Surrogate-model predictions

Task: estimate the ML-estimated r²SCAN+rVV10 result for Sc2C(0001) with a Ta2Ni(110) overlayer.
Answer: work per unit area to separate the interface into two free surfaces 3.33 J m-2

Task: estimate the ML-estimated r²SCAN+rVV10 result for HfPdSn(100) with a Fe(100) overlayer (remark: this method failed a lab check: work of separation).
Answer: work per unit area to separate the interface into two free surfaces 3.43 J m-2